# Output of a DFT surrogate for materials that may not exist (not first-principles results)

amorphous bismuth lanthanum silicon oxide (Bi<sub>0.64</sub>La<sub>0.22</sub>Si<sub>0.14</sub>O<sub>1.57</sub>) was studied in ML-r2SCAN+rVV10 (remark: a learned potential made the glass), where its per-atom formation energy equals -2.1 eV/atom.
a-(Si<sub>0.71</sub>Zr<sub>0.29</sub>)O<sub>2</sub> was studied in ML-r2SCAN with HSE06's shift (remark: a learned potential made the glass; this method failed a lab check), where its predicted Tauc band gap equals 5.9 eV.
Within ML-r2SCAN, Y<sub>2</sub>RuN<sub>4</sub> (space group P4/mmm, tetragonal) is found to have a predicted band gap of 0.0 eV.
Within ML-r2SCAN, Hf3Ti2SnB8 (space group P-6m2) is found to have a resistivity ρ at 300 K of 11 uOhm cm.
Zn<sub>2</sub>GeSnN<sub>4</sub> (space group I-4, tetragonal) was studied in ML-HSE06, where its electronic contribution to the dielectric constant equals 5.8.
Within ML-r2SCAN, TiV<sub>12</sub>Sn<sub>3</sub> (space group Pmmm, orthorhombic) is found to have a predicted band gap of 0.0 eV.
amorphous indium tin tungsten silicon oxide (In<sub>0.73</sub>Sn<sub>0.2</sub>W<sub>0.04</sub>Si<sub>0.03</sub>O<sub>1.675</sub>) was studied in ML-r2SCAN with HSE06's shift (remark: a learned potential made the glass; this method failed a lab check), where its predicted Tauc band gap equals 2.4 eV.
Within ML-r2SCAN+rVV10, amorphous indium gallium zirconium oxide (In<sub>0.49</sub>Ga<sub>0.35</sub>Zr<sub>0.16</sub>O<sub>1.58</sub>) (remark: a learned potential made the glass) is found to have a modulus of elasticity in tension of 113 GPa.
ScZrTaO<sub>6</sub> (space group P312, trigonal) was studied in ML-PBE0, where its static ε<sub>r</sub> equals 40.
orthorhombic YSi(111) on cubic KMgF<sub>3</sub>(100) was studied in ML-r2SCAN+rVV10 with HSE06 band edges (remark: this method failed a lab check), where its Schottky barrier to the conduction band equals 3.1 eV.
Y<sub>5</sub>Mn<sub>4</sub>GaCo<sub>3</sub> (space group Cmce, orthorhombic) was studied in ML-r2SCAN, where its K<sub>0</sub> equals 69 GPa.
Within ML-HSE06+SOC, InP/In0.125Al0.875Sb on InP(110) (remark: this method failed a lab check) is found to have a conduction band offset E<sub>c</sub>(In<sub>0.125</sub>Al<sub>0.875</sub>Sb) − E<sub>c</sub>(InP) of 0.4 eV.